orthorhombic CaLaCuN2 (space group No. 63) was studied in ML-r²SCAN, where its cohesive energy equals 4.85 eV/atom.
Within ML-r²SCAN, orthorhombic Mg2SrGa2Si2 (space group No. 71) is found to have a cohesive energy of 3.22 eV/atom.
Within ML-r²SCAN, triclinic Mn2Cu9Te (space group No. 2) is found to have a cohesive energy of 3.66 eV/atom.
HfZrU4Al6B6 (space group P6/mmm) was studied in ML-r2SCAN+rVV10, where its cohesive energy equals 5.89 eV/atom.
Within ML-r²SCAN, hexagonal KY2In3 (space group No. 190) is found to have a cohesive energy of 3.17 eV/atom.
Within ML-r²SCAN, monoclinic Fe5Co2Sc7 (space group No. 12) is found to have a cohesive energy of 4.49 eV/atom.
Within ML-r²SCAN, rhombohedral Cs3AlF6 (space group No. 148) is found to have a cohesive energy of 4.51 eV/atom.
Within ML-r2SCAN+rVV10, tetragonal K7O2IBr2 (space group No. 139) is found to have a cohesive energy of 2.95 eV/atom.